Rough figures, taken from calculations and perturbed at random

Crystal  Symmetry  System  Theory  Remark  Result
ZnO (zinc monoxide)  -  S–H complex (S(O)–H(i))  approximate hybrid DFT (HSE06)  the host may rearrange around S_O(+2)  complex binding energy for E_F at the VBM (> 0 is attractive) -0.28 eV
monoclinic InGaZnO4 (indium gallium zinc oxide)  P2/m  O–O complex (O(i)–O(i)), an ordered alloy  approximate hybrid DFT (HSE06)  -  complex binding energy for O(i)[+] + O(i)[+] -> (O(i)–O(i))[2+] (> 0 is attractive) 0.08 eV
α-aluminum(III) oxide  R-3c  C–Ti complex (C(O)–Ti(Al))  approximate hybrid DFT (HSE06)  -  complex binding energy for C(O)[-] + Ti(Al)[0] -> (C(O)–Ti(Al))[-] (> 0 is attractive) 1.85 eV
zinc-blende ZnS  F-43m  Ag on Zn's site next to Na on Zn's site  approximate hybrid DFT (HSE06)  -  complex binding energy for Ag(Zn)[+] + Na(Zn)[-] -> (Ag(Zn)–Na(Zn))[0] (> 0 is attractive) 0.96 eV
bixbyite In2O3  Ia-3  Ge on In's site next to Mo on In's site  approximate hybrid DFT (HSE06)  -  complex binding energy for neutral defects (> 0 is attractive) -0.63 eV
tungstenite (tungsten(IV) sulfide)  P63/mmc  Nb–vacancy complex (Nb(W)–V(S))  approximate hybrid DFT (HSE06)  -  complex binding energy for neutral defects (> 0 is attractive) 0.07 eV
Si (elemental silicon)  -  Ge–Ni complex (Ge(Si)–Ni(i))  approximate hybrid DFT (HSE06)  Ge_Si–Ni_i(0) is lower with its parts further apart  complex binding energy for neutral defects (> 0 is attractive) 0.23 eV
2H-tungsten(IV) selenide  -  Re–vacancy complex (Re(W)–V(Se))  approximate hybrid DFT (HSE06)  the donor level of Re_W is probably too deep  complex binding energy for Re(W)[0] + V(Se)[0] -> (Re(W)–V(Se))[0] (> 0 is attractive) 1.31 eV
beta-trisilicon tetranitride  -  Al–Ge complex (Al(Si)–Ge(Si))  approximate hybrid DFT (HSE06)  -  complex binding energy for E_F at midgap (> 0 is attractive) -0.08 eV
monoclinic hafnium(IV) oxide  -  F–Sr complex (F(O)–Sr(Hf))  approximate hybrid DFT (HSE06)  the host may rearrange around F_O–Sr_Hf(+1); the host may rearrange around Sr_Hf(0)  complex binding energy for F(O)[+] + Sr(Hf)[0] -> (F(O)–Sr(Hf))[+] (> 0 is attractive) 0.65 eV
tetragonal HfSiO4 (hafnium(IV) silicate)  I41/amd  La–Si complex (La(Hf)–Si(Hf))  approximate hybrid DFT (HSE06)  -  complex binding energy for E_F at the CBM (> 0 is attractive) -0.3 eV
low quartz (silicon(IV) oxide)  -  P–Sn complex (P(Si)–Sn(Si))  approximate hybrid DFT (HSE06)  -  complex binding energy for P(Si)[+] + Sn(Si)[-] -> (P(Si)–Sn(Si))[0] (> 0 is attractive) 1.58 eV
beta-gallium sesquioxide  -  Al–Al complex (Al(Ga)–Al(Ga))  approximate hybrid DFT (HSE06)  -  complex binding energy for neutral defects (> 0 is attractive) -0.11 eV
GaN (gallium mononitride)  -  Be–F complex (Be(Ga)–F(i))  approximate hybrid DFT (HSE06)  Be_Ga–F_i can rearrange into a lower defect; F_i can rearrange into a lower defect  complex binding energy for Be(Ga)[-] + F(i)[-] -> (Be(Ga)–F(i))[2-] (> 0 is attractive) -0.99 eV
HfZrO4  Pc  Sc on Hf's site next to Y on Zr's site, an ordered alloy  approximate hybrid DFT (HSE06)  -  complex binding energy for neutral defects (> 0 is attractive) 1.15 eV
cubic C (carbon)  Fd-3m  Mg–S complex (Mg(C)–S(C))  approximate hybrid DFT (HSE06)  -  complex binding energy for Mg(C)[0] + S(C)[2+] -> (Mg(C)–S(C))[2+] (> 0 is attractive) 2.46 eV
2H-MoS2  P63/mmc  Re on Mo's site next to interstitial H  approximate hybrid DFT (HSE06)  the donor level of Re_Mo is probably too deep  complex binding energy for Re(Mo)[0] + H(i)[0] -> (Re(Mo)–H(i))[0] (> 0 is attractive) 1 eV
4H-carborundum  -  Al–B complex (Al(Si)–B(Si))  approximate hybrid DFT (HSE06)  -  complex binding energy for E_F at the VBM (> 0 is attractive) 0.26 eV
rhombohedral lanthanum aluminium oxide  -  N–N complex (N(O)–N(O))  approximate hybrid DFT (HSE06)  -  complex binding energy for N(O)[0] + N(O)[3+] -> (N(O)–N(O))[3+] (> 0 is attractive) 3.17 eV
baddeleyite (zirconium(IV) oxide)  -  Ge–Sc complex (Ge(Zr)–Sc(Zr))  approximate hybrid DFT (HSE06)  the host may rearrange around Ge_Zr–Sc_Zr(+1)  complex binding energy for Ge(Zr)[+] + Sc(Zr)[0] -> (Ge(Zr)–Sc(Zr))[+] (> 0 is attractive) 0.99 eV
AlN (aluminium nitride)  -  S–vacancy complex (S(N)–V(Al))  approximate hybrid DFT (HSE06)  S_N–v_Al can rearrange into a lower defect; v_Al can rearrange into a lower defect  complex binding energy for S(N)[+] + V(Al)[2-] -> (S(N)–V(Al))[-] (> 0 is attractive) 3.36 eV
zinc-blende GaP  F-43m  O on P's site next to Te on P's site  approximate hybrid DFT (HSE06)  the host may rearrange around O_P–Te_P(0)  complex binding energy for neutral defects (> 0 is attractive) 1.87 eV
h-BN  P63/mmc  C on B's site next to a vacancy of B  approximate hybrid DFT (HSE06)  v_B can rearrange into a lower defect  complex binding energy for C(B)[0] + V(B)[2-] -> (C(B)–V(B))[2-] (> 0 is attractive) 2.66 eV
tetragonal ZrSiO4 (zirconium(IV) silicate)  I41/amd  N–P complex (N(O)–P(Si))  approximate hybrid DFT (HSE06)  -  complex binding energy for neutral defects (> 0 is attractive) 4.32 eV